crystal, symmetry, functional, hole effective mass along the c axis [m_0]
Rb2PtBr3Cl, P212121, ML-r²SCAN+rVV10, 11.1